Estimates, from a fitted model

For each compound: ML-estimated melting temperature T_m [kelvins]; ML-estimated polycrystalline bulk modulus [gigapascals]
Ti5Pt3, 1945 190
FeI3, 619 13
K2As2SnSe6, 750 21
Ag2CoCl4, 661 29
C2I3Cl11, 278 7.7
PrNdCo10, 1476 110
CsAg2Cl3, 600 16
HfH2N, 1429 120
Co0.08Fe2.92O4, 1645 190
Fe8In9Nd26, 1018 51
monoclinic Nb7Ti [C2/m, No. 12], 2276 160
AlCrO3, 2409 240
Cs2GdBr5, 967 14
LuBr3, 1227 18
NaNdI4, 818 14
rhombohedral Eu2Co [R-3m, No. 166], 863 21
ZnCl, 563 18
Li3TbCl6, 833 28
Re3Mo5, 2552 310
Cs0.03K0.97Te, 884 14
YAl6 [Pm-3m], 1279 76
Eu2Bi, 1604 31
PH5, 124 3.6
Rb2Sn(AsSe3)2, 761 20